Machine-learning estimates, not calculations

Calculations on a film of V3S (110) on Nb6C5 (110) with estimated r2SCAN+rVV10 yield a W_sep of 3.75 J m-2.

With estimated r2SCAN+rVV10, we obtain for a film of Ta2C (0001) on Al (100) a W_sep of 4.29 J m-2.

Calculations on a film of Cu2GeSe3 (010) on Cu3VS4 (110) with estimated r2SCAN+rVV10 yield a W_sep of 0.84 J m-2.

With estimated r2SCAN+rVV10, we obtain for a film of Cu2HgSiSe4 (010) on KErTe2 (0001) a W_sep of 0.26 J m-2.

Calculations on Fd-3m Ge(111) on Pnnm CaBr2(010) with estimated r2SCAN+rVV10 yield a W_sep of 0.52 J m-2.

With estimated r2SCAN+rVV10, we obtain for a film of Pr2O2Te (101) on Sc2O2S (0001) a W_sep of 0.53 J m-2.

Calculations on a film of Mo2N (001) on Ca2AsI (10-14) with estimated r2SCAN+rVV10 (remark: this method failed a lab check: work of separation) yield a W_sep of 1 J m-2.

Calculations on a film of GeS (100) on BaMg2P2 (0001) with estimated r2SCAN+rVV10 yield a W_sep of 0.62 J m-2.

Calculations on the Ca-ended CaSnO3 (010)–Rh (111) interface with estimated r2SCAN+rVV10 (remark: this method failed a lab check: a work of adhesion's change between two substrates) yield a W_sep of 1.27 J m-2.

With estimated r2SCAN+rVV10, we obtain for Cmcm ScSi(111) on R-3m LaCuO2(11-20) (remark: this method failed a lab check: work of separation) a W_sep of 1.06 J m-2.

With estimated r2SCAN+rVV10, we obtain for a film of cubic CdS (110) on AgCoO2 (10-10) a W_sep of 0.8 J m-2.

With estimated r2SCAN+rVV10, we obtain for a film of Sc2C (0001) on CaZn2As2 (0001) (remark: this method failed a lab check: work of separation) a W_sep of 2.08 J m-2.

With estimated r2SCAN+rVV10, we obtain for P6322 Ni3N(0001) on P-3m1 Pr2O2S(0001) (remark: this method failed a lab check: work of separation) a W_sep of 1.73 J m-2.

Calculations on Fm-3m NbN(100) on Pmn21 Te2SO7(010) with estimated r2SCAN+rVV10 (remark: this method failed a lab check: work of separation) yield a W_sep of 0.9 J m-2.

With estimated r2SCAN+rVV10, we obtain for a film of V8N (110) on Tm (0001) a W_sep of 3.4 J m-2.

With estimated r2SCAN+rVV10, we obtain for the W-ended WC (0001)–Ni (001) interface (remark: this method has passed no lab check, and failed one on pairs that react) a W_sep of 5.71 J m-2.

With estimated r2SCAN+rVV10, we obtain for a film of TaNi3 (001) on SrCaSi (001) (remark: this method failed a lab check: work of separation) a W_sep of 2.49 J m-2.

With estimated r2SCAN+rVV10, we obtain for a film of ZnRh2O4 (110) on LiI (110) a W_sep of 1.46 J m-2.

Calculations on a film of Sr2In2O5 (100) on rhombohedral GeTe (11-20) with estimated r2SCAN+rVV10 yield a W_sep of 1.77 J m-2.

Calculations on a film of NiB (010) on Ca3SnO (100) with estimated r2SCAN+rVV10 (remark: this method failed a lab check: work of separation) yield a W_sep of 1.19 J m-2.

With estimated r2SCAN+rVV10, we obtain for a film of NiMnSb (100) on ScPd3 (111) a W_sep of 3.11 J m-2.

With estimated r2SCAN+rVV10, we obtain for a film of GaAsO4 (0001) on SrCl2 (111) a W_sep of 1.01 J m-2.

Calculations on a film of Mg (0001) on HfMo2 (110) with estimated r2SCAN+rVV10 yield a W_sep of 2.57 J m-2.

With estimated r2SCAN+rVV10, we obtain for a film of CaGeN2 (001) on SiO2 (001) [I-42d] a W_sep of 2.48 J m-2.

Calculations on a film of SrS (100) on FeSi (110) with estimated r2SCAN+rVV10 yield a W_sep of 0.83 J m-2.

Calculations on a film of NiSi (001) on SrGa4 (101) with estimated r2SCAN+rVV10 yield a W_sep of 2.12 J m-2.

With estimated r2SCAN+rVV10, we obtain for a film of Rh (110) on RuAl (110) a W_sep of 4.42 J m-2.

With estimated r2SCAN+rVV10, we obtain for a film of CuSe2 (001) on NiSi (011) a W_sep of 1.93 J m-2.

Calculations on the GaN (10−10)–RuAl (110) interface with estimated r2SCAN+rVV10 (remark: this method failed its lab check) yield a W_sep of 2.41 J m-2.

Calculations on a film of YbPd (111) on LaRh2 (111) with estimated r2SCAN+rVV10 yield a W_sep of 2.78 J m-2.

Calculations on a film of SiC (111)B [F-43m] on CaCrO4 (110) with estimated r2SCAN+rVV10 yield a W_sep of 1.53 J m-2.

Calculations on Pm-3m NdHg(111) on F-43m GaP(110) with estimated r2SCAN+rVV10 (remark: this method failed a lab check: work of separation) yield a W_sep of 1.65 J m-2.